Rough figures, taken from calculations and perturbed at random

| crystal | system | functional | remark | pairing energy for Mg(Hf)⁻² + Sr(Hf)⁻² -> (Mg(Hf)-Sr(Hf))⁻⁴ (positive = bound) [eV] |
|---|---|---|---|---|
| monoclinic hafnium(IV) oxide | nearest-neighbor Sr(Hf)–Mg(Hf) pair | approximate HSE06 | Mg_Hf–Sr_Hf(-4) may not be converged | -0.66 |